Estimates, from a fitted model

Columns: ML-estimated C_12 [GPa]; ML-estimated linear thermal expansion coefficient [10⁻⁶/K]
LaN0.99O0.01: 85, 10.4
As3 K1 O16 Re1 Sm3: 51, 9.7
Au0.79Pt0.21: 174, 12.8
F2: 3.57, 44.1
Ni0.982In0.018S2H2: 32.7, 18.8
F-43m Al0.94Ga0.06Sb: 43.6, 4.5
YBe0.15Al2.85: 44.7, 15.0
Cs3Y3BrF17: 17.2, 26.5